Machine-learning estimates, not calculations

{"compound": "rutile GeO2", "system": "H interstitial beside a Cr interstitial", "method": "ML-HSE06", "neutral binding energy [eV]": 0.81}
{"compound": "diamond cubic Si", "space_group": "Fd-3m", "system": "complex of a substitutional Pt atom and vanadium at an interstitial site", "method": "ML-predicted HSE06", "E_bind for neutral defects (positive = bound) [eV]": 1.6}
{"compound": "HfZrO4", "space_group": "Pc", "system": "Ge_Hf-V_Hf complex, an ordered alloy", "method": "ML-estimated HSE06", "binding energy (positive if they attract) (between neutral defects) [eV]": 0.73}
{"compound": "4H-SiC", "system": "complex of Mg substituting for C and F occupying one C site at nearest-neighbour separation", "method": "estimated HSE06", "remark": "shallow levels aren't counted", "(+1/0) level measured from the valence band maximum [eV]": 1.84}
{"compound": "cubic Y2O3", "system": "nearest-neighbour pair of an extra K atom between lattice sites and the N-on-O substitution", "method": "estimated HSE06", "remark": "shallow levels aren't counted", "(+5/+3) level measured from the valence band maximum [eV]": 1.07}
{"compound": "zinc-blende GaAs", "system": "first-neighbour pair formed by F at a site normally held by As and the Ga-on-As substitution", "method": "ML-estimated HSE06", "binding energy for F_As(+2) + Ga_As(-1) → F_As–Ga_As(+1) [eV]": 0.94}
{"compound": "wurtzite BeO", "system": "complex of the K_i defect and the Na_i defect at nearest-neighbour separation", "method": "ML-estimated HSE06", "binding energy with pair and constituents neutral [eV]": 2.55}
{"compound": "zinc-blende SiGe", "system": "N occupying one Ge site as a nearest neighbour of the Y_Ge substitutional defect, an ordered alloy", "method": "ML-HSE06", "Fermi-level-dependent binding energy at mid-gap [eV]": 0.98}
{"compound": "diamond (C)", "system": "B on the C sublattice and a single C vacancy side by side", "method": "ML-HSE06", "neutral binding energy [eV]": 3.88}
{"compound": "CdTe", "system": "Y atom at an interstitial site with charge +3, zinc-blende", "method": "estimated r2SCAN", "migration enthalpy [eV]": 1.1}
{"compound": "θ-Al2O3", "system": "Ge_Al-Mg_Al pair", "method": "ML-HSE06", "binding energy (positive if they attract) (Fermi level at mid-gap) [eV]": 0.6}
{"compound": "wurtzite GaN", "space_group": "P63mc", "system": "Zn on Ga's site next to interstitial vanadium (V, which isn't a vacancy)", "method": "ML-estimated HSE06", "binding energy of the complex for Fermi energy at the conduction band edge (positive = bound) [eV]": 0.71}
{"compound": "bulk hexagonal BN", "system": "one Co atom in an interstitial position with N on the B sublattice as its nearest neighbour", "method": "ML-HSE06", "remark": "shallow levels aren't counted", "+1/0 level relative to the VBM [eV]": 3.55}
{"compound": "Co", "system": "Co-site I with an adjacent Co vacancy, hcp", "method": "ML-estimated r2SCAN", "hopping barrier for long-range diffusion [eV]": 0.97}
{"compound": "Y3Al5O12", "system": "-1 state of the As interstitial, garnet", "method": "estimated r2SCAN", "diffusion barrier [eV]": 0.72}
{"compound": "baddeleyite-type HfO2", "system": "complex of interstitial Fe and an extra, interstitial H atom", "method": "ML-predicted HSE06", "binding energy associated with Fe_i(0) + H_i(-1) → Fe_i–H_i(-1) [eV]": 0.32}
{"compound": "fluorite CeO2", "system": "carbon replacing a cerium atom paired with a gallium atom occupying a cerium site", "method": "estimated HSE06", "equilibrium binding energy at mid-gap [eV]": 0.79}
{"compound": "α-quartz SiO2", "system": "Re on the Si sublattice immediately neighbouring the Zr-on-Si substitution", "method": "estimated HSE06", "neutral-state association energy [eV]": 0.36}
{"compound": "BAs", "space_group": "F-43m", "system": "Si migration by the interstitial mechanism, zinc-blende, charge +2", "method": "estimated r2SCAN", "energy barrier for diffusion (excluding formation) [eV]": 1.57}
{"compound": "CuAu-type InGaAs2", "system": "As at a Ga site paired with interstitial Li, an ordered alloy", "method": "ML-predicted HSE06", "binding energy when E_F lies at the conduction band's bottom [eV]": 0.32}
{"compound": "wurtzite AlN", "space_group": "P63mc", "system": "Fe_Al-H_i pair", "method": "estimated HSE06", "binding energy (attraction positive) for Fe_Al(0) + H_i(-1) → Fe_Al–H_i(-1) [eV]": 0.58}
{"compound": "monoclinic ZrO2", "system": "1NN complex of C at a site normally held by O with a single P atom replacing Zr", "method": "ML-HSE06", "binding energy (attraction positive) for C_O(+6) + P_Zr(+1) → C_O–P_Zr(+7) [eV]": 0.73}
{"compound": "cubic InP", "space_group": "F-43m", "system": "single Si atom replacing In with interstitial Fe as its nearest neighbour", "method": "ML-predicted HSE06", "remark": "shallow levels aren't counted", "transition level above valence band (+2/+1) [eV]": 0.64}
{"compound": "NiSi2", "system": "Ga_Si–V_Si pair, fluorite-type", "method": "estimated r2SCAN", "migration energy [eV]": 1.76}